hexagonal Hf0.4Nb0.6B2 (P6/mmm, no. 191) is described by an ML-estimated Youngs modulus of 567 gigapascals.
AgAlSe4Si is described by an ML-estimated Youngs modulus of 52 gigapascals.
Ti0.3Nb0.7C is described by an ML-estimated Youngs modulus of 490 gigapascals.